{"compound": "largely disordered AuHf on amorphous Al2O3 with 2 O/nm² between them", "method": "ML-DFT (r2SCAN)", "remark": "a learned potential made the glass; this method failed a lab check", "effective work function [eV]": 3.76}
{"compound": "tetragonal Al9CaCu2", "space_group": "I4_1/amd", "method": "ML-DFT (r2SCAN)", "formation energy [eV per atom]": -0.13}
{"compound": "tetragonal O14Ru3Ta4", "space_group": "P4_2/mnm", "system": "(113) slab", "method": "ML-DFT (r2SCAN)", "surface energy [J/m²]": 1.58}
{"compound": "monoclinic NbTe6Zr2", "space_group": "C2/m", "method": "ML-r2SCAN+rVV10, quasi-harmonic to first order", "mean linear thermal expansion at 300 K by r2SCAN [10⁻⁶/K]": 16.2}
{"compound": "orthorhombic Co2LaO5Y", "space_group": "Pbam", "system": "(201) slab", "method": "ML-DFT (r2SCAN)", "ionization energy [eV]": 3.92}
{"compound": "amorphous Si67Sc33 oxynitride with 23% N", "method": "an ML model of a learned potential", "density [g/cm³]": 2.89}
{"compound": "amorphous Sc2O3-Y2O3-SiO2 (32.8 mol% Sc2O3 and 27.2 mol% Y2O3, balance SiO2)", "method": "ML-hybrid DFT (HSE06)", "remark": "a learned potential made the glass", "predicted gap with tail states [eV]": 5.40}
{"compound": "tetragonal AgBi2FeNa", "space_group": "P4/nmm", "system": "(100) slab", "method": "ML-r2SCAN+rVV10", "work function [eV]": 3.91}